Output of a DFT surrogate for real and hypothetical materials (not first-principles results):

ML-r2SCAN meta-GGA predicts that ScPaCuAu (F-43m) has a reflectance (550 nm) of 50 %.
ML-r2SCAN meta-GGA predicts that Sc11Ni2Ge7Pt24 (R3m, no. 160) has a reflectance (550 nm) of 54 %.
ML-r2SCAN meta-GGA predicts that CoCrSrAs2 (I-4m2, no. 119) has a reflectance (550 nm) of 37 %.
ML-r2SCAN meta-GGA predicts that ZrTa2AlNi2 (C2/m) has a reflectance (550 nm) of 54 %.
ML-r2SCAN meta-GGA predicts that Pd9Mn2Ta (P4/mmm, no. 123) has a reflectance (550 nm) of 62 %.
ML-r2SCAN meta-GGA gives Sn5Pd3Sr2 (Cmcm, no. 63) a reflectance (550 nm) of 53 %.
ML-r2SCAN meta-GGA gives IrSr2P2 (I4/mmm, no. 139) a reflectance (550 nm) of 36 %.
ML-r2SCAN meta-GGA predicts that RuNbSi (P-62m, no. 189) has a reflectance (550 nm) of 57 %.
ML-r2SCAN meta-GGA gives PtRu5Sc4 (P4/mmm, no. 123) a reflectance (550 nm) of 45 %.
ML-r2SCAN meta-GGA predicts that Y8Bi3Se4S (R-3m) has a reflectance (550 nm) of 28 %.
ML-r2SCAN meta-GGA predicts that IrSn8GaSc4Ca2 (Cmm2, no. 35) has a reflectance (550 nm) of 55 %.
ML-r2SCAN meta-GGA predicts that Fe3RhC (Cmcm) has a reflectance (550 nm) of 54 %.